Estimates, from a fitted model

# ML-estimated polycrystalline bulk modulus [GPa]; ML-estimated shear modulus [gigapascals]; ML-estimated characteristic Debye temperature [K]; ML-estimated temperature of fusion [K]
CoBe3, 151 110 854 1703
Al0.11Fe0.89O2H, 136 63 583 1188
Co0.125Fe0.125TiS2, 77 44 409 1459
YV2, 88 22 225 1509
EuPd2.25Pt0.75B0.48, 136 45 211 1556
S0.81Cu0.19Sb3, 41.3 20 202 745
AlHS0.12O1.88, 124 90 827 1308
ZnHf(BO3)2, 168 79 538 1568
SrMg(CO3)2, 83 40 492 1340
Rb2Zr2O5, 81 42 366 1855
NaSrVO4, 63 33 401 1490
GeAs2O4, 28.1 20 273 838
CdNi2S3, 82 30 279 1211
La0.74Ca0.26MnO3, 154 77 488 1960
LuF2, 88 39 295 1504
Rb2NiAs2, 23.3 11 169 1015
C0.91Al0.09, 176 130 955 2024
Si15Pd85, 183 54 292 1482
YH2IO3, 46.9 21 272 951
KSrF3, 43.7 23 336 1372
GdFe0.8Co1.2, 101 39 266 1373
Ni4Sb6.35Sn5.65, 88 44 256 970
Ti3Al0.44Au0.66C1.8, 177 100 495 2211
RbP3 [C2/m, no. 12], 13.4 7.9 189 801